Estimated by a model fitted to DFT

crystal  theory  remark  work of separation (WoS) [J/m^2]
LiPb(11-20)/barium ditelluride (112) interface  ML-predicted r²SCAN+rVV10  this method failed a lab check: work of separation  0.6
tantalum ditelluride (20-1)/TaIr3(111) interface  ML-predicted r²SCAN+rVV10  -  1.6
Pt3Si(10-1)/tantalum monoboride (010) interface  ML-predicted r²SCAN+rVV10  -  5.1
TaNi3(010)/lead sulfide (110) interface  ML-predicted r²SCAN+rVV10  this method failed a lab check: work of separation  2.4
zinc gallate (100)/strontium hydride chloride (001) interface  ML-predicted r²SCAN+rVV10  -  1
Pnma SnS(100) on P2/c YTaO4(001)  ML-predicted r²SCAN+rVV10  -  0.4
P4/mbm Mo3B2(201) on P4/mbm Hf3Ge2(110)  ML-predicted r²SCAN+rVV10  -  4.3
titanium diantimonide (110)/gallium fluoride (0001) interface  ML-predicted r²SCAN+rVV10  this method failed a lab check: work of separation  1.3